Within ML-DFT-r2SCAN, AlInSe<sub>6</sub>Zn<sub>3</sub> in R3, no. 146 (temperature: 300) is found to have a directionally averaged lattice thermal conductivity κ<sub>l</sub> at 300 K for a monoisotopic composition (Peierls–Boltzmann equation, r2SCAN) of 5.2 W/(m·K).
BaBe<sub>2</sub>P<sub>2</sub> in I4/mmm, no. 139 was studied in ML-r2SCAN+rVV10, where its effective mass of holes equals 0.47 m_e.
Ra6Nd2Zn4O13 in C2/m was studied in ML-DFT-r2SCAN (remark: 4f levels left out), where its estimated energy gap equals 3.04 eV.
Within ML-r2SCAN+D4, a (100) slab of H<sub>2</sub>S<sub>4</sub>Te in P2<sub>1</sub>/c, no. 14 is found to have an ionization potential of 5.84 eV.
P6<sub>4</sub>22 TaSi<sub>2</sub>(0001) on a Pm-3m CsPbF<sub>3</sub>(100) substrate was studied in ML-r2SCAN+rVV10 with HSE06 band edges (remark: this method failed a lab check), where its n-type SBH equals 1.30 eV.
Within ML-r2SCAN+U, F<sub>5</sub>MgSr in C2/c, no. 15 is found to have an effective mass of electrons of 11.6 m_e.
AcIrO<sub>6</sub>Pu in P312, no. 149 was studied in ML-DFT-r2SCAN, where its estimated energy gap equals 0.24 eV.
Within ML-r2SCAN with HSE06 band edges, Ru on the Zn site in wolframite-type O<sub>4</sub>WZn (remark: further charges may be stable) is found to have a (+/0) charge transition level above the VBM of 3.20 eV.